Learned estimates of DFT results for known or invented materials.

formula, theory, remark, static relative permittivity εr
a-(SnO2)0.379(ZnO)0.31(In2O3)0.149(SiO2)0.161, ML-DFT-r2SCAN, a learned potential made the glass, 13.3
amorphous Zr96Ba4 oxynitride with 40% N, ML-DFT-r2SCAN, a learned potential made the glass, 27.8
amorphous Ge36S25Te39, ML-DFT-r2SCAN, a learned potential made the glass, 17.5
a-Ba0.81B0.19O0.08N0.67, ML-DFT-r2SCAN, a learned potential made the glass, 17.8
a-(HfO2)0.825(Al2O3)0.058(ZrO2)0.116, ML-DFT-r2SCAN, a learned potential made the glass, 18.8
a-Si0.91La0.09O0.78N0.78, ML-DFT-r2SCAN, a learned potential made the glass, 8.1
amorphous Hf55Ti34Mo11 oxide, ML-DFT-r2SCAN, a learned potential made the glass, 21.4
amorphous Sn57Zr35W8 oxide, ML-DFT-r2SCAN, a learned potential made the glass, 16.8
a-Mg35Zr6Se59 (at.%), ML-DFT-r2SCAN, a learned potential made the glass, 13.3
a-(HfO2)0.699(Ta2O5)0.129(Nb2O5)0.098(ZrO2)0.074, ML-DFT-r2SCAN, a learned potential made the glass, 19.8
amorphous Y52Si32Ti16 oxide, ML-DFT-r2SCAN, a learned potential made the glass, 14.3
a-Si0.66Mg0.15Y0.14B0.05O1.58N0.12, ML-DFT-r2SCAN, a learned potential made the glass, 6.86